Crystal  Symmetry  System  Functional  Remark  Result
Fe2Cu3AgAl4  P-4m2  -  ML-DFT-r2SCAN  -  ΔE_f -0.14 eV/atom
amorphous Zn–Ti–Zr–Si–O (30.43 at.% Zn, 9.13 at.% Ti, 3.04 at.% Zr, 0.87 at.% Si and 56.52 at.% O)  -  -  ML-DFT-r2SCAN  a learned potential made the glass  static relative permittivity 17.2
amorphous In–Zn–Zr–O (20.5 at.% In, 17.9 at.% Zn, 4.3 at.% Zr and 57.3 at.% O)  -  -  ML-r²SCAN+rVV10  a learned potential made the glass  density ρ 6.28 g/cm^3
amorphous GaAsTe (atomic ratio Ga:As:Te = 46:23:31)  -  -  ML-r²SCAN+rVV10  a learned potential made the glass  elastic modulus 44.8 GPa
La2SrSn2  P4/mbm  -  ML-DFT-r2SCAN  -  ΔE_f -0.82 eV/atom
Ca2RhTaO6  I4/m  -  ML-r²SCAN+U  -  ΔE_f -2.81 eV/atom
Na(110) on KCl(001) (rock salt structure)  -  -  ML-r²SCAN+rVV10 with HSE06 band edges  -  Φ_Bn 1.28 eV
Ta3Mn (211) surface  Pm-3n  -  ML-DFT-r2SCAN  -  WF 3.98 eV
LiHfNiAl  Fd-3m  Mg atom occupying a Li lattice site, at the defect's most favorable μ limit  ML-r²SCAN with HSE06 band edges  further charges may be stable  formation energy (E_F = E_g/2) 0.52 eV
InGa2Sb3  Cc  Sn atom occupying an In lattice site  ML-r²SCAN+rVV10 with HSE06 band edges  further charges may be stable  trap level E_t − E_v (+1/0) 0.64 eV
Cs2SrP4O12  I-4  -  ML-DFT-r2SCAN  -  conduction-band effective mass 0.50 m0
single-layer ZrNCl contacted by NiSi2(110)  -  -  ML-r²SCAN+rVV10  -  unrelaxed W_sep 0.28 J m⁻²